HfZrNi5Ag5 (R3m)
functional: ML-DFT (r2SCAN)
predicted bandgap: 0.0 eV